According to ML-r2SCAN meta-GGA, tetragonal As3F2Ni4Sr2 in I4/mmm, no. 139 has a plasma frequency of 3.57 eV. According to ML-HSE06 hybrid DFT, Sb on O's site in Al2O3 in Ia-3 (remark: further charges may be stable) has a transition level above valence band (+1/0) of 3.99 eV. According to ML-r2SCAN+rVV10, from the Fermi surface, orthorhombic BiGe3Sb10Sn5Zn3 in Amm2, no. 38 has a mean plasma frequency of 2.64 eV. At the ML-r2SCAN meta-GGA level, monoclinic H2O7P2Tl2 in C2/c, no. 15 shows a hole mass of 2.88 m_e. According to ML-r2SCAN and r2SCAN+rVV10, monoclinic O8Pb2Ti3 in C2/m, no. 12 has an electronic permittivity of 5.70. According to ML-r2SCAN meta-GGA, neutral Va(Ti) in triclinic MgO3Ti in P-1, no. 2 (at the Ti-rich extreme) has a formation energy of 14.01 eV. According to ML-r2SCAN meta-GGA, orthorhombic Co2Ti2Zr in Cmc2_1, no. 36 has a formation energy of -0.18 eV/atom. At the ML-r2SCAN meta-GGA level, monoclinic P3RhSi3 in P2_1, no. 4 shows a formation energy of -0.46 eV/atom. At the ML-r2SCAN+rVV10 with HSE06 band edges level, the trigonal CaCd2P2 (10-11)/orthorhombic P (010) interface shows a valence offset (film less substrate) of 0.07 eV. At the ML-r2SCAN meta-GGA level, monoclinic Au2Ba2In3 in C2/m, no. 12 shows a bulk modulus of 44.0 GPa. At the ML-r2SCAN meta-GGA level, tetragonal B2Ir5Sc2Zn(110) surface in P4/mbm, no. 127 shows a work function of 4.25 eV. At the ML-HSE06 hybrid DFT level, cubic Cr2SrTe4 in Fd-3m, no. 227 shows an electronic permittivity of 9.0. At the ML-r2SCANh level, tetragonal O16Si2Sn3Ti3 in I-42m, no. 121 shows a static dielectric constant of 18.1. According to ML-r2SCAN+rVV10, monolayer Bi2Te3 on NiAl(110) has a unrelaxed work of separation of 1.00 J/m². At the ML model of a dielectric-dependent hybrid+SOC level, LaAl0.75Sc0.25O3/KSbO3 on AgTaO3(001) (remark: this method failed a lab check) shows a hole barrier from the first layer into the second of 0.43 eV. At the ML-r2SCAN meta-GGA level, hexagonal In2LaPd3(11-22) surface in P6/mmm, no. 191 shows a work function of 3.83 eV.